Rough figures, taken from calculations and perturbed at random

Formula; Symmetry; Case; Theory; Remark; Result
GaAs; F-43m; vanadium migration by the interstitial mechanism, zinc-blende, charge +2, unpaired electrons: 3; approximate r²SCAN; -; migration barrier (in all three dimensions) 1.87 eV
Ge; Fd-3m; Be interstitial in charge state +2, diamond-cubic; approximate r2SCAN; -; migration barrier (in all three dimensions) 0.64 eV
MgO; -; Zn_Mg bound to a nearest-neighbour Mg vacancy with charge -2, rock-salt; approximate HSE06; 1 of the search's elastic bands or relaxations gave no result, which could hide a lower path; energy barrier for diffusion (excluding formation) (in all three dimensions) 2.31 eV
rocksalt CTa; No. 225; vacancy-mediated vanadium diffusion on the Ta sublattice; approximate r2SCAN; The lowest form has the vacancy as far from the guest as the definition allows, so they may repel, and be kept together only by the definition; 3D migration energy barrier Em 4.87 eV
AlAs; F-43m; Sb on the As site paired with a As vacancy [-1], zinc-blende; approximate HSE06; -; migration barrier (in all three dimensions) 2.6 eV
garnet Y3Al5O12; -; C_O–V_O pair in charge state 0; approximate r2SCAN; -; migration barrier (in all three dimensions) 3.1 eV
YF3; Pnma; interstitial Ga atom, q = +1, orthorhombic; approximate r2SCAN; -; activation energy for migration (along [0 1 0]) 0.63 eV
CaF2; -; He(i), q = 0, fluorite-type; approximate HSE06; -; migration energy (in all three dimensions) 1.27 eV